Surrogate-model predictions

When the Ga_Al-Sb_Al complex in wurtzite AlN in P63mc is calculated with ML-estimated HSE06 (remark: shallow levels aren't counted), the energy of the +2/0 transition above the valence band top is 3.6 eV.
When B on Zr's site next to P on Zr's site in Hf0.5Zr0.5O2 in hafnia's polar orthorhombic form, with Hf and Zr in alternate (001) planes is calculated with estimated HSE06 (remark: shallow levels aren't counted), the energy of the -2/-4 transition above the valence band top is 5.11 eV.
When Ge on Zr's site next to In on Zr's site in monoclinic ZrO2 in P21/c is calculated with surrogate HSE06 (remark: shallow levels aren't counted), the transition level above valence band (+2/+1) is 0.26 eV.
We ran ML-estimated HSE06 on a complex of a germanium atom occupying an aluminum site and interstitial copper in α-Al2O3 (remark: shallow levels aren't counted) and found that its ε(0/-2) − E_V is 7.07 eV.
When a nearest-neighbor pair of fluorine at an oxygen site and silver at a hafnium site in monoclinic HfO2 in P21/c is calculated with estimated HSE06 (remark: shallow levels aren't counted), the transition level for 0/-1 relative to the VBM is 1.46 eV.
We ran ML-predicted HSE06 on I on the O sublattice as a nearest neighbour of the Nb-on-Y substitution in bixbyite Y2O3 (remark: shallow levels aren't counted) and found that its (+3/+2) level measured from the valence band maximum is 3.12 eV.
When Ru incorporated on the C sublattice adjacent to vanadium incorporated on the Si sublattice in 4H-SiC is calculated with surrogate HSE06 (remark: shallow levels aren't counted), the (+/2+) double donor level above the valence band is 1.29 eV.
When Ba on Ga's site next to interstitial F in wurtzite GaN in P63mc is calculated with ML-HSE06 (remark: shallow levels aren't counted), the location of ε(+1/0) above the valence band edge is 0.38 eV.
We ran ML-HSE06 on C on O's site next to N on O's site in β-Ga2O3 (remark: shallow levels aren't counted) and found that its transition level above valence band (+4/+3) is 0.95 eV.
We ran ML-HSE06 on a complex of manganese substituting for lanthanum and silicon substituting for lanthanum in hexagonal La2O3 (remark: shallow levels aren't counted) and found that its thermodynamic -3/-4 level above the valence band is 5.07 eV.
We ran surrogate HSE06 on substitutional B on the Si sublattice paired with Sb in place of one Si atom in α-quartz SiO2 (remark: shallow levels aren't counted) and found that its transition level above valence band (+1/0) is 0.82 eV.